CaGe2O5 [Cmce]; ML-r2SCAN; orientation-averaged linear expansion coefficient α(300 K): 8.7 10⁻⁶/K
Li4CoGa2 [R-3m]; ML-r2SCAN, quasi-harmonic to first order; average linear CTE at 300 K (r2SCAN): 28.9 10⁻⁶/K
CaTi4N5 [I4/m]; ML-r2SCAN, quasi-harmonic to first order; average linear CTE at 300 K (r2SCAN): 9.0 10⁻⁶/K
SnVS3 [P21/c]; ML-r2SCAN, quasi-harmonic to first order; average linear CTE at 300 K (r2SCAN): 19.2 10⁻⁶/K
ordered MnTe0.75Se0.25 [P-6m2]; ML-r2SCAN; orientation-averaged linear expansion coefficient α(300 K): 17.2 10⁻⁶/K
K2Al2Se3S [C2]; ML-r2SCAN; orientation-averaged linear expansion coefficient α(300 K): 22.1 10⁻⁶/K
BaAgP [P-6m2]; ML-r2SCAN; orientation-averaged linear expansion coefficient α(300 K): 14.3 10⁻⁶/K
Li4MnNbW2O12 [P1]; ML-r2SCAN; orientation-averaged linear expansion coefficient α(300 K): 11.9 10⁻⁶/K
TbCe2Y2Pa2NbO16 [P3m1]; ML-r2SCAN, quasi-harmonic to first order; average linear CTE at 300 K (r2SCAN): 9.3 10⁻⁶/K
Sr2La2GdV3O11 [P-1]; ML-r2SCAN, quasi-harmonic to first order; average linear CTE at 300 K (r2SCAN): 9.4 10⁻⁶/K
CuGeAsTe [R3m]; ML-r2SCAN+rVV10, quasi-harmonic to first order; average linear CTE at 300 K (r2SCAN): 7.9 10⁻⁶/K
SrP6 [Pm-3m]; ML-r2SCAN, quasi-harmonic to first order; average linear CTE at 300 K (r2SCAN): 18.6 10⁻⁶/K
KCeP4O12 [P21/c]; ML-r2SCAN+U; orientation-averaged linear expansion coefficient α(300 K): 12.5 10⁻⁶/K
Rb3CsLi2Fe2F12 [C2/m]; ML-r2SCAN, quasi-harmonic to first order; average linear CTE at 300 K (r2SCAN): 34.6 10⁻⁶/K
InVO2 [P-6m2]; ML-r2SCAN, quasi-harmonic to first order; average linear CTE at 300 K (r2SCAN): 11.4 10⁻⁶/K
monoclinic zinc tungstate; ML-r2SCAN; orientation-averaged linear expansion coefficient α(300 K): 8.4 10⁻⁶/K